# Machine-learning estimates for known or invented materials

ML-r²SCAN run on yttrium orthophosphate (I4₁/acd) finished: ZPVE = 90 meV/atom
ML-r²SCAN+rVV10 run on C₈H₂₀Cu₃N₂O₁₄P₄ (P1̄) finished: ZPVE = 193 meV/atom
ML-r²SCAN run on Si₇O₄N₆ (Cmc2₁) finished: ZPVE = 111 meV/atom
ML-r²SCAN run on B₃Ag (Pm3̄n) finished: ZPVE = 97 meV/atom
ML-r²SCAN run on Cd₃Ta₆Ge₄O₂₆ (P6̄2m) finished: ZPVE = 69.0 meV/atom
ML-r²SCAN run on Ba₅Co₂As₄ (Pm) finished: ZPVE = 20.3 meV/atom
ML-r²SCAN+U run on Ag₂AlGaO₄ (P3̄m1) finished: ZPVE = 66.6 meV/atom
ML-r²SCAN+rVV10 run on K2NaScCl6 (P21/c) finished: ZPVE = 27.8 meV/atom
ML-r²SCAN+rVV10 run on ZrTi₂H₁₂ (P2₁/c) finished: ZPVE = 174 meV/atom
ML-r²SCAN+U run on NiGeF4 (Pbcn) finished: ZPVE = 47.7 meV/atom
ML-r²SCAN run on scandium orthotantalate (Pnma) finished: ZPVE = 70.4 meV/atom
ML-r²SCAN+rVV10 run on HfCo₂S₇ (P2₁) finished: ZPVE = 47.5 meV/atom
ML-r²SCAN+rVV10 run on rubidium hexachloroplatinate(IV) (Fm3̄m) finished: ZPVE = 29.2 meV/atom
ML-r²SCAN run on LuSnF7 (P-1) finished: ZPVE = 52.3 meV/atom
ML-r²SCAN+U run on Hf₃V₂O₉ (C2/c) finished: ZPVE = 67.7 meV/atom
ML-r²SCAN+U run on RbBeNbO4 (P31c) finished: ZPVE = 73.5 meV/atom
ML-r²SCAN+U run on Dy₂Co(SeO₄)₂(TeO₃)₂ (P1̄) finished: ZPVE = 67.8 meV/atom
ML-r²SCAN+rVV10 run on LiAgSc₂Te₄ (I4̄) finished: ZPVE = 26.1 meV/atom
ML-r²SCAN+rVV10 run on ZnAl₂SnO₅ (P2₁) finished: ZPVE = 74.3 meV/atom
ML-r²SCAN run on Ca₂AlTaO₆ (P2₁/m) finished: ZPVE = 68.9 meV/atom
ML-r²SCAN run on Ba₃B₁₀O₁₇Br₂ (C2/c) finished: ZPVE = 111 meV/atom
ML-r²SCAN run on LaBO3 (P-1) finished: ZPVE = 90 meV/atom
ML-r²SCAN run on Cs₈Y₃MgMn₄P₂₄C₂₄ (R3c) finished: ZPVE = 77 meV/atom
ML-r²SCAN+U run on GeV₃O₉ (Cc) finished: ZPVE = 76 meV/atom